AgAl3S5 [C2/m], (112) surface by ML-DFT-r2SCAN -> surface energy per unit area 0.4 J m⁻²